Values estimated by a neural network for real and hypothetical materials (not first-principles results).

Within ML-r2SCAN+rVV10 with HSE06 band edges, hexagonal C (0001) on tetragonal Ca4As2O (001) (remark: this method failed a lab check) is found to have an n-type Schottky barrier height of 1.65 eV.

a CuZn (110) coating on Re-terminated ReB2 (0001) was studied in ML-r2SCAN+rVV10 (remark: this method failed a lab check), where its work of separation equals 3.89 J/m^2.

Within ML-r2SCAN+rVV10, Pt(001) on B-ended AlB2(0001) (aluminium diboride structure) (remark: this method failed a lab check) is found to have a work of separation of 4.66 J/m^2.

Within ML-r²SCAN, the (100) face of Ge8Co2Cu (space group No. 12) is found to have an electron work function of 4.63 eV.

Within ML-PBEsol, the Cu-Ag compound Cu2Ag (space group No. 225) is found to have a heat of formation of 0.13 eV per atom.

amorphous Ti0.8Ta0.2O2.1 on SiGe3 was studied in ML-r2SCAN with hybrid band edges (remark: a learned potential made the glass; this method failed a lab check), where its ΔE_c (Ti0.8Ta0.2O2.1 relative to SiGe3) equals 0.82 eV.

VN2Mo (space group R-3m) was studied in ML-r2SCAN, quasi-harmonic to first order, where its average linear CTE at 300 K (r2SCAN) equals 6.2 ppm/K.

Within ML-r²SCAN, Sr8Mg4Cu9Ni3P16 (space group No. 115) is found to have an estimated energy band gap of 0.00 eV.

Within ML-r²SCAN, the calcium silver germanide CaAg6Ge2 (space group No. 123) is found to have a free-carrier plasma frequency of 5.49 eV.

the cadmium nickel tungsten oxide CdNi2WO6 (space group No. 146) was studied in ML-r2SCAN+U, where its shear modulus G equals 59 GPa.

Within ML-r2SCAN+rVV10, the (102) surface of NiAl3SbS5 (space group P21) is found to have an E_surf of 0.64 J/m^2.

Within ML-QSGW, MgY2HfN4 (space group I-42m) is found to have an estimated energy band gap of 3.33 eV.

the Ti3Ga/Si (111) metal-semiconductor junction, with Te segregated at the interface was studied in ML-r2SCAN with HSE06 band edges (remark: this method failed a lab check), where its n-type Schottky barrier height equals 0.23 eV.

Re3As4 (space group C2/m) was studied in ML-r²SCAN, where its free-carrier plasma frequency equals 2.71 eV.

The As vacancy (V_As) in strontium indium gallium arsenide SrInGaAs2 (space group No. 186) was studied in ML-r2SCAN+rVV10 with HSE06 band edges (remark: further charges may be stable), where its trap level E_t − E_v (1-/0) equals 0.17 eV.

Within ML-r²SCAN, the RhSi/4H-SiC (000-1) metal-semiconductor junction is found to have an interface energy per unit area of 1.76 J/m^2.